O30 S2 U5 W3 (space group P2$_1$/c) / ML-r2SCAN shifted to the HSE06 gap / direct optical absorption onset E$_{onset}$ at 10 μm⁻¹ 4.38 eV
strontium orthostannate(001) (space group Cmce), from the bulk band edges / ML-DFT (r2SCAN) / electron affinity (EA) 2.24 eV
Pt3Ga2Si4 (space group Imm2) / ML-DFT (r2SCAN) / second-order elastic constant C$_{66}$ 40.9 GPa
La2 Rh3 Ru1 Si4 (space group P$\bar{4}$m2) / ML-DFT (r2SCAN) / lowest plasma frequency ω$_p$ 3.17 eV
AuZn (111) on a trigonal GeO$_2$ (10$\bar{1}$1) substrate, coincidence cell 3 / ML-r2SCAN+rVV10 / interface dipole -1.96 eV
Ba3 O10 Sr1 W2 (space group Pna2$_1$) / ML-DFT (r2SCAN) / longitudinal g$_{max}$ 16 mV m/N
F-43m AlSb(100) on Fm-3m CaO(100) / ML-r2SCAN+rVV10 / interface dipole 3.19 eV
Fe1 Na2 S3 (space group P2$_1$) / ML-r2SCAN+rVV10 and r2SCAN / max. longitudinal piezo coefficient e 0.17 C/m²
Ca5LaGe3 (space group P3m1) / ML-DFT (r2SCAN) / ρ$_{0λ}$ along the best axis 81 ×10⁻¹⁶ Ω m²
Al1 Ga1 Te4 Zn1 (space group I$\bar{4}$) / ML-hybrid DFT (HSE06) / linear birefringence 0.019
PtZrSe (space group Pca21) / ML-hybrid DFT (HSE06) / refr. index 4.21
Sc11 Sn10 (space group I4/mmm) / ML-DFT (r2SCAN) / D$_{calc}$ 5.74 g/cm3
VMo2O6 (space group P42/mnm) / ML-r2SCAN+U / 650 nm reflectance 21.3 %
Ag (001)/YB-terminated YB$_2$ (11$\bar{2}$1) stack / ML-r2SCAN+rVV10 / interfacial distance 1.67 angstrom
Ba3HfGa3P3O5 (space group R3c) / ML-DFT (r2SCAN) / hole Fröhlich coupling constant 2.16
Hg$_{0.3125}$Zn$_{0.6875}$Se$_{0.875}$Te$_{0.125}$/ZnMgTe (Zn fraction 0.8125) interface, (001) orientation, at the in-plane lattice constant of ZnTe / ML-HSE06 + SOC / predicted E$_g$(Hg$_{0.3125}$Zn$_{0.6875}$Se$_{0.875}$Te$_{0.125}$) 0.89 eV
Ag1 Au2 Mn6 Rh3 (space group P4/mmm) / ML-DFT (r2SCAN) / normalized volume derivative of the magnetic moment, (V/M)(dM/dV) 0.41
BaMgPt2 (space group P63/mmc) / ML-DFT (r2SCAN) / second-order elastic constant C$_{13}$ 36 GPa
Au1 Mg1 Sr1 (space group I4mm) / ML-DFT (r2SCAN) / ε$_2$^inter(3 eV) 3.45
Mg1 S8 Sc5 (space group I$\bar{4}$) / ML-r2SCAN+rVV10 / Debye characteristic temperature 442 K
Al5 Bi3 S12 (space group Ia$\bar{3}$d) / ML-DFT (r2SCAN) / vibrational Helmholtz energy A$_{vib}$ at 1000 K -340 meV per atom
Mg2Al8Cu5Ni12Pt4 (space group P4/mmm) / ML-DFT (r2SCAN) / mean ε2 over 800–2500 nm (interband only, no Drude term) 40.2
Co1 F1 Sb2 (space group I4/mmm) / ML-DFT (r2SCAN) / second-order elastic constant C$_{11}$ 124 GPa
Ag3 Au16 Ba2 Cu1 Ga2 (space group P$\bar{1}$) / ML-DFT (r2SCAN) / −ε$_1$/ε$_2$ at 633 nm 0.86